Estimates, from a fitted model

Columns: ML-estimated out-of-plane lattice constant [angstroms]; ML-estimated thermal conductivity [W/(m K)]; ML-estimated fusion temperature [K]; ML-estimated volume per atom V₀ [Å³]; ML-estimated formation enthalpy [eV/atom]
TiFeBi0.62Sm0.38PbO6 (P4mm): 8.67 1.70 1400 12.75 -2.21
SmV0.96In0.04O4 (samarium vanadium indium oxide) (I41/amd): 6.44 7.2 2000 14.04 -3.15
Hf-V-Sn compound Hf4VSn7 (P-3m1): 7.25 8.4 1600 21.4 -0.40
Nb0.0485Zr0.9215Se2 (niobium zirconium selenide) (P-3m1): 6.70 4.70 1600 24.8 -1.47
Cu0.6511Tl0.1149Li0.257In1.008Te1.969 (I-42d): 13.51 1.18 930 30.6 -0.41
BO4Sb (I41/amd): 5.81 26.2 1500 10.03 -2.04
Ag2C4N4Zn (P6222): 7.95 1.11 550 18.57 0.30
PRhSm (P-62m): 7.22 6.5 2000 18.33 -1.32
Pd0.64Al0.36O2 (palladium aluminum oxide) (P42/mnm): 5.06 18.7 1500 9.90 -1.27
InGaZrO6 (indium gallium zirconium oxide) (P-31c): 10.60 5.2 1900 11.51 -2.56
Dy3B0.98Al0.02WO9 (P63): 5.47 1.78 1800 11.90 -3.29
Cu2Ge2Tb0.99Gd0.01 (I4/mmm): 11.00 34.0 1500 16.73 -0.55
Fe-Hf-Nb compound Fe2Hf0.9Nb0.1 (P63/mmc): 8.45 13.2 2000 14.30 -0.27
Gd-Cd-Pb compound GdCdPb (P63/mmc): 8.16 1.90 1300 26.5 -0.49
Fe3.231Co0.0552Ir0.0138Ge (P63/mmc): 4.757 11.7 1400 12.24 -0.11
Au5SeTb3 (R-3): 8.27 9.8 1700 21.4 -0.98
Ce-Ru-Sn compound CeRu2Sn2 (I4/mmm): 11.45 14.2 1700 20.9 -0.51
O9P4Sr (P4/n): 7.82 2.63 980 13.60 -2.56
ZrCuSn (P63mc): 6.56 15.2 1600 18.66 -0.48
N2S2Tb (P4/mbm): 6.35 3.45 1100 16.77 -0.81
VB1.88Tb0.12 (P6/mmm): 4.101 47.2 2900 8.72 -0.71
BaYFeCuS0.2475O4.7025 (P4mm): 8.46 2.49 1600 13.45 -2.49
AlPPd5 (P4/mmm): 6.52 36.3 1500 14.43 -0.67
Al-Rh-Ti compound Al3Rh0.1Ti0.9 (I4/mmm): 12.75 30.7 1700 15.81 -0.42